{"formula": "hexagonal YMnSn3", "sg": "P6_3/mmc", "xc": "ML-hybrid DFT (HSE06)", "predicted bandgap energy [eV]": 0.0}
{"formula": "cubic TiC(100)/hexagonal BaAgP(11-20)", "xc": "ML-r²SCAN+rVV10 with HSE06 band edges", "remark": "this method failed a lab check", "n-type Schottky barrier [eV]": 0.4}
{"formula": "tetragonal Th3Sn2O3", "sg": "I4/mmm", "case": "(301) surface", "xc": "ML-r²SCAN+rVV10", "electron work function [eV]": 3.1}
{"formula": "hexagonal V2ReB2C2", "sg": "P6_3mc", "xc": "ML-DFT (r2SCAN)", "shear modulus G [GPa]": 238}